Q: What does ML-DFT-HSE06 give for Nb2Ba2O7 (Imma)?
A: The ε_inf is 4.52.

Task: estimate the ML-DFT-r2SCAN result for a (110) slab of SnTi8O (C222_1).
Answer: electron work function 3.78 eV

Task: estimate the ML-r2SCAN+rVV10 result for monolayer WSi2N4 on Au(111).
Answer: ideal work of separation (unrelaxed) 0.49 J/m²

Q: What does ML-DFT-r2SCAN give for Mg3Ga8Al3 (Immm)?
A: The estimated band gap E_g is 0.00 eV.